1. Mg3TeS2 [Immm]: ML-r2SCAN meta-GGA (remark: without LO-TO splitting) top optical phonon 307 cm⁻¹
2. CaNb2O6 [P-31m]: ML-r2SCAN meta-GGA (remark: without LO-TO splitting) top optical phonon 741 cm⁻¹
3. Y3InSe6 [Cmc2_1]: ML-r2SCAN meta-GGA (remark: without LO-TO splitting) top optical phonon 246 cm⁻¹
4. Ga2SiTe5 [P4_3]: ML-r2SCAN+rVV10 (remark: without LO-TO splitting) top optical phonon 373 cm⁻¹